Approximate values from a learned model for materials that may not exist.

Calculations on Ca0.5Pb0.5HfO3/Y0.5Bi0.5Sc0.75Lu0.25O3 on Ca0.5Pb0.5HfO3(001) with an ML model of a dielectric-dependent hybrid + SOC (remark: this method failed a lab check) yield an electron barrier from the first layer into the second of -0.3 eV. Calculations on β-In0.5Ga1.5O3/β-AlIn0.25Ga0.75O3 on β-Al0.5Ga1.5O3(001) with an ML model of a dielectric-dependent hybrid + SOC (remark: this method failed a lab check) yield an electron barrier from the first layer into the second of 0.9 eV. With an ML model of a dielectric-dependent hybrid + SOC, we obtain for a PbTiO3/LaGaO3 heterostructure, strained to LSAT (001) (remark: this method failed a lab check) an electron barrier from the first layer into the second of 2.2 eV. Calculations on a β-Al0.5In0.25Ga1.25O3/β-Al0.75In0.25GaO3 heterostructure, strained to β-Al0.5Ga1.5O3 (001) with an ML model of a dielectric-dependent hybrid + SOC (remark: this method failed a lab check) yield an electron barrier from the first layer into the second of 0.3 eV. Calculations on a LaSc0.5Y0.5O3/SrSnO3 heterostructure, strained to SrTiO3 (001) with an ML model of a dielectric-dependent hybrid + SOC (remark: this method failed a lab check) yield an electron barrier from the first layer into the second of -2.8 eV. With an ML model of a dielectric-dependent hybrid + SOC, we obtain for β-Al0.25In0.25Ga1.5O3/β-Al1.25Ga0.75O3 on β-Ga2O3(001) (remark: this method failed a lab check) an electron barrier from the first layer into the second of 1.1 eV. Calculations on KTa0.25Sb0.75O3/KTaO3 on LaScO3(001) with an ML model of a dielectric-dependent hybrid + SOC (remark: this method failed a lab check) yield an electron barrier from the first layer into the second of 1.2 eV. With an ML model of a dielectric-dependent hybrid + SOC, we obtain for a β-Al1.5In0.5O3/β-Al0.25In0.5Ga1.25O3 heterostructure, strained to β-Ga2O3 (010) (remark: this method failed a lab check) an electron barrier from the first layer into the second of -1.1 eV. Calculations on a SrZrO3/SrSnO3 heterostructure, strained to Sr0.5Pb0.5SnO3 (001) with an ML model of a dielectric-dependent hybrid + SOC (remark: this method failed a lab check) yield an electron barrier from the first layer into the second of -1.8 eV. With an ML model of a dielectric-dependent hybrid + SOC, we obtain for a Ba0.5Pb0.5SnO3/K0.5Na0.5TaO3 heterostructure, strained to PbHf0.75Ti0.25O3 (001) (remark: this method failed a lab check) an electron barrier from the first layer into the second of 0.5 eV. With an ML model of a dielectric-dependent hybrid + SOC, we obtain for a LaInO3/NaNbO3 heterostructure, strained to KTaO3 (001) (remark: this method failed a lab check) an electron barrier from the first layer into the second of -1.9 eV. With an ML model of a dielectric-dependent hybrid + SOC, we obtain for LaAl0.5Lu0.5O3/KTa0.5Nb0.5O3 on BaTiO3(001) (remark: this method failed a lab check) an electron barrier from the first layer into the second of -3.4 eV. With an ML model of a dielectric-dependent hybrid + SOC, we obtain for a SrZr0.25Sn0.75O3/LaGa0.25Sc0.75O3 heterostructure, strained to KNbO3 (001) (remark: this method failed a lab check) an electron barrier from the first layer into the second of 1.5 eV. With an ML model of a dielectric-dependent hybrid + SOC, we obtain for BaTiO3/K0.5Ag0.5TaO3 on KTaO3(001) (remark: this method failed a lab check) an electron barrier from the first layer into the second of 0.3 eV. With an ML model of a dielectric-dependent hybrid + SOC, we obtain for β-Al1.25In0.5Ga0.25O3/β-Al0.25In0.25Ga1.5O3 on β-Al0.5In0.25Ga1.25O3(−201) (remark: this method failed a lab check) an electron barrier from the first layer into the second of -0.5 eV. Calculations on a SrSnO3/PbTi0.5Ge0.5O3 heterostructure, strained to SrTiO3 (001) with an ML model of a dielectric-dependent hybrid + SOC (remark: this method failed a lab check) yield an electron barrier from the first layer into the second of 0.1 eV.